Estimated by a model fitted to DFT

{"formula": "tetragonal FeNi (001)/triclinic Te₃SeO₈ (001) stack", "xc": "ML-estimated r2SCAN+rVV10", "remark": "this method failed a lab check: work of separation", "interface separation energy [J/m^2]": 2.85}
{"formula": "bcc Cr (111)/hexagonal Ti₂AlC (0001) stack", "xc": "ML-estimated r2SCAN+rVV10", "interface separation energy [J/m^2]": 3.54}
{"formula": "chalcopyrite AgGaTe₂ (110)/rhombohedral RbTbS₂ (101̄4) stack", "xc": "ML-estimated r2SCAN+rVV10", "interface separation energy [J/m^2]": 0.44}
{"formula": "P63/mmc Ta4AlC3(0001) on P63/mmc Ti3Al(0001)", "xc": "ML-estimated r2SCAN+rVV10", "interface separation energy [J/m^2]": 4.67}
{"formula": "cubic RhSi (110)/tetragonal InGaAs₂ (100) [zincblende (110)] stack", "xc": "ML-estimated r2SCAN+rVV10", "remark": "this method failed a lab check: work of separation", "interface separation energy [J/m^2]": 1.37}
{"formula": "cubic CoSi (100)/cubic PmPo (100) stack", "xc": "ML-estimated r2SCAN+rVV10", "interface separation energy [J/m^2]": 2.2}
{"formula": "P-6m2 WC(11-20) on P-31m CaSb2O6(10-11)", "xc": "ML-estimated r2SCAN+rVV10", "remark": "this method failed a lab check: work of separation", "interface separation energy [J/m^2]": 2.76}
{"formula": "Pmmn Cu3Ge(001) on Pmc21 AlGaN2(010) [wurtzite (10-10)]", "xc": "ML-estimated r2SCAN+rVV10", "remark": "this method failed a lab check: work of separation", "interface separation energy [J/m^2]": 1.71}
{"formula": "orthorhombic PtSi (011)/L12 ThRh₃ (111) stack", "xc": "ML-estimated r2SCAN+rVV10", "interface separation energy [J/m^2]": 4}
{"formula": "B2 HoMg (110)/cubic LuRh₂ (110) stack", "xc": "ML-estimated r2SCAN+rVV10", "interface separation energy [J/m^2]": 3.51}
{"formula": "tetragonal TaP (001)/orthorhombic LiC (101) stack", "xc": "ML-estimated r2SCAN+rVV10", "remark": "this method failed a lab check: work of separation", "interface separation energy [J/m^2]": 3.16}
{"formula": "cubic BP (100)/tetragonal Cs₂HgO₂ (001) stack", "xc": "ML-estimated r2SCAN+rVV10", "interface separation energy [J/m^2]": 3.53}
{"formula": "rhombohedral PdCoO₂ (011̄5)/FeB-type ZrGe (010) stack", "xc": "ML-estimated r2SCAN+rVV10", "interface separation energy [J/m^2]": 3.61}
{"formula": "tetragonal TmOI (001)/wurtz-stannite Cu₂CdSiS₄ (010) stack", "xc": "ML-estimated r2SCAN+rVV10", "interface separation energy [J/m^2]": 0.23}
{"formula": "CsCl-type HoHg (110)/rosiaite-type PbSb₂O₆ (112̄0) stack", "xc": "ML-estimated r2SCAN+rVV10", "remark": "this method failed a lab check: work of separation", "interface separation energy [J/m^2]": 3.56}
{"formula": "L12 Ni₃Si (110)/monoclinic TaSe₃ (001) stack", "xc": "ML-estimated r2SCAN+rVV10", "interface separation energy [J/m^2]": 2.47}